# Properties predicted by machine learning for known or invented materials (not simulated directly)

According to ML-r2SCAN+rVV10, ZnTaO4 (P-1) (remark: without LO-TO splitting) has a highest zone-center phonon of 999 cm-1.